# Neural-network predictions for known or invented materials (not simulated directly)

compound & symmetry & functional & remark & result \\
\hline
1L-ZrS$_3$/Zn (0001) interface & - & ML-r2SCAN+rVV10 with HSE06 band edges & this method failed a lab check & barrier height Φ$_{Bn}$ 0.09 eV \\
Y$_3$Si$_5$/α-Ga$_2$O$_3$ (0001) contact & - & ML-r2SCAN & - & interfacial energy -4.07 J/m^2 \\
R$\bar{3}$m YOF (0001)/P$\bar{3}$m1 Pr$_2$O$_3$ (01$\bar{1}$1) interface & - & ML-r2SCAN+rVV10 with HSE06 band edges & 4f levels left out & hole barrier from YOF into Pr$_2$O$_3$ -0.85 eV \\
SrCaPd$_2$As$_2$ & Pmmm, orthorhombic & ML-r2SCAN & - & G 33.4 GPa \\